Surrogate-model predictions (not simulated directly).

When crystalline Tc3Al on an a-HfO2 substrate, with 4.5 interfacial O atoms per nm² is calculated with ML-r2SCAN (remark: a learned potential made the glass; this method failed a lab check), the effective work function is 4.52 eV.